Estimated by a model fitted to DFT

Crystal & Symmetry & Case & Method & Result \\
\hline
zinc-blende GaAs & F-43m & interstitial Cu next to interstitial H & ML-predicted HSE06 hybrid DFT & binding energy (positive if they attract) (Fermi level at mid-gap) 0.5 eV \\
hafnium oxide & #29 & (V_{Hf} + N_{O}) complex & ML-predicted HSE06 hybrid DFT & binding energy (positive if they attract) (N_O(0) + v_Hf(-1) → N_O–v_Hf(-1)) 3.55 eV \\
4H-silicon carbide & #186 & (Mnᵢ + Al_{Si}) complex & ML-HSE06 hybrid DFT & binding energy (positive if they attract) (Al_Si(-1) + Mn_i(0) → Al_Si–Mn_i(-1)) 0.29 eV \\
ordered Hf₀.₅Zr₀.₅O₂ & #7 & (Y_{Hf} + Ba_{Zr}) complex, ordered alloy & ML-estimated HSE06 hybrid DFT & binding energy (positive if they attract) (Ba_Zr(0) + Y_Hf(-1) → Ba_Zr–Y_Hf(-1)) 0.18 eV \\
InGaZnO4 & P2/m & Sc on Zn's site next to interstitial K, an ordered alloy & ML-estimated HSE06 hybrid DFT & binding energy (positive if they attract) (between neutral defects) -0.27 eV \\
diamond-cubic Ge & Fd-3m & P on Ge's site next to interstitial Ge & surrogate HSE06 hybrid DFT & binding energy (positive if they attract) (P_Ge(+1) + Ge_i(0) + e⁻ → P_Ge–Ge_i(0)) 0.8 eV \\
ceria (CeO₂) & - & (Cᵢ + Zn_{Ce}) complex & surrogate HSE06 hybrid DFT & binding energy (positive if they attract) (Zn_Ce(0) + C_i(+4) → Zn_Ce–C_i(+4)) 1.76 eV \\
rutile tin dioxide & #136 & (Mg_{Sn} + As_{Sn}) complex & estimated HSE06 hybrid DFT & binding energy (positive if they attract) (As_Sn(+1) + Mg_Sn(0) → As_Sn–Mg_Sn(+1)) 0.64 eV \\